Calculated results with some random noise added

Q: What does approximate HSE06 give for O on P's site next to Sn on In's site in zinc-blende InP?
A: The binding energy (positive if they attract) (O_P(+1) + Sn_In(+1) → O_P–Sn_In(+2)) is -0.84 eV.